Surrogate-model predictions

Calculations on Sc on Si's site next to interstitial O in 4H-SiC in P63mc with ML-estimated HSE yield a binding energy for Sc_Si′ + O_i′′ -> (Sc_Si-O_i)′′′ (> 0 is attractive) of -0.15 eV.